formula & space group & functional & efficiency of an ideal solar cell 0.5 μm thick by direct absorption [%] \\
\hline
orthorhombic NaLi2AuS2 & Pnnm & ML-r²SCAN shifted to the HSE06 gap & 0 \\
monoclinic RbLaMnWO6 & P2_1 & ML-r²SCAN+U shifted to the HSE06 gap & 1 \\
C17H13ClO2Se & P-1 & ML-r²SCAN+rVV10 shifted to the HSE06 gap & 0 \\
tetragonal CaCeBr6 & I-4 & ML-r²SCAN+rVV10 shifted to the HSE06 gap & 13 \\
monoclinic CaFeBiO4 & Cm & ML-r²SCAN+U shifted to the HSE06 gap & 2 \\
tetragonal LaPuO2Te & I4mm & ML-r²SCAN shifted to the HSE06 gap & 13 \\
monoclinic AgVP2S6 & P2/c & ML-r²SCAN+rVV10 shifted to the HSE06 gap & 27 \\
La4P3IrPb4O20 & P-3m1 & ML-r²SCAN shifted to the HSE06 gap with spin–orbit coupling & 3 \\
tetragonal HoBi2O4H & P4/mmm & ML-r²SCAN shifted to the HSE06 gap & 5 \\
orthorhombic LiYCe2N4 & Cmcm & ML-r²SCAN shifted to the HSE06 gap & 15 \\
trigonal Cu2NpCl6 & P-31m & ML-r²SCAN+rVV10 shifted to the HSE06 gap & 21 \\
monoclinic C12H18N6O & C2/c & ML-r²SCAN+rVV10 shifted to the HSE06 gap & 0 \\
monoclinic Sr7ZnCuNi7O16 & Pc & ML-r²SCAN shifted to the HSE06 gap & 4 \\
triclinic Zr2MoO6 & P-1 & ML-r²SCAN+U shifted to the HSE06 gap & 22 \\
Li3VCr4Ni3F26 & C2 & ML-r²SCAN+U shifted to the HSE06 gap & 2 \\
cubic Sr3LaAs3 & P2_13 & ML-r²SCAN shifted to the HSE06 gap & 29 \\
trigonal ordered Ba2.25Sr0.75Bi2 & P-3m1 & ML-r²SCAN+rVV10 shifted to the HSE06 gap & 14 \\
C25H28S4 & P1 & ML-r²SCAN+rVV10 shifted to the HSE06 gap & 9 \\
Ba2ThCu2Se5 & C2/m & ML-r²SCAN+rVV10 shifted to the HSE06 gap & 18 \\
Ra3Po2Se & P-3m1 & ML-r²SCAN shifted to the HSE06 gap with spin–orbit coupling & 22 \\
hexagonal K3ScF6 & P6_322 & ML-r²SCAN shifted to the HSE06 gap & 0 \\
triclinic FeBHO2F & P-1 & ML-r²SCAN shifted to the HSE06 gap & 0 \\
monoclinic Ra3Na3Al2V5F30 & Cm & ML-r²SCAN+U shifted to the HSE06 gap & 0 \\
monoclinic CsRb2NaSb2O5 & Cm & ML-r²SCAN shifted to the HSE06 gap & 0 \\